Machine-learning estimates, not calculations

1. Zr5Te4(100) [I4/m] grown on TmTl(110) [Pm-3m]: ML-r²SCAN+rVV10 work of separation 1.25 J/m²
2. Co2FeAl(111) [Fm-3m] grown on Ti2O3(0001) [R-3c]: ML-r²SCAN+rVV10 work of separation 2.72 J/m²
3. La(111) [Fm-3m] grown on Hf2S(0001) [P6_3/mmc]: ML-r²SCAN+rVV10 work of separation 2.68 J/m²
4. Ti2AlN(0001) [P6_3/mmc] grown on Pt2Si(112) [I4/mmm]: ML-r²SCAN+rVV10 work of separation 4.66 J/m²
5. Mo(110) [Im-3m] grown on B6As(10-11) [R-3m]: ML-r²SCAN+rVV10 (remark: this method failed a lab check: work of separation) work of separation 4.22 J/m²
6. Ru(0001) on RhSi(001) (FeSi structure): ML-r²SCAN+rVV10 (remark: this method has passed no lab check, and failed one on pairs that react) work of separation 4.17 J/m²
7. Fd-3m YNi2(111) on Cmcm Ca3VN3(010): ML-r²SCAN+rVV10 (remark: this method failed a lab check: work of separation) work of separation 2 J/m²
8. P-3m1 ZrTe2(0001) on Pm-3m CsCl(110): ML-r²SCAN+rVV10 (remark: this method failed a lab check: work of separation) work of separation 0.23 J/m²
9. MoP(0001) [P-6m2] grown on TiTe2(0001) [P-3m1]: ML-r²SCAN+rVV10 work of separation 2.31 J/m²
10. P63/mmc Pt2B(10-10) on P-6m2 TaN(11-20): ML-r²SCAN+rVV10 work of separation 4.35 J/m²
11. IrGe4(10-10) [P3_121] grown on FeB(110) [Pnma]: ML-r²SCAN+rVV10 work of separation 2.4 J/m²
12. NbSi2(0001) [P6_222] grown on FeAl3Si2(110) [Pbcn]: ML-r²SCAN+rVV10 work of separation 2.95 J/m²
13. VRh3(111) [Pm-3m] grown on WSi2(110) [I4/mmm]: ML-r²SCAN+rVV10 work of separation 4.98 J/m²
14. W(110) [Im-3m] grown on PdCoO2(01-12) [R-3m]: ML-r²SCAN+rVV10 work of separation 3.77 J/m²
15. Ibam Ba2ZnBi2(110) on P63/m Si3N4(11-20): ML-r²SCAN+rVV10 work of separation 1.82 J/m²
16. CuRhO2(01-12) [R-3m] grown on GaSb(100) [F-43m]: ML-r²SCAN+rVV10 work of separation 1.35 J/m²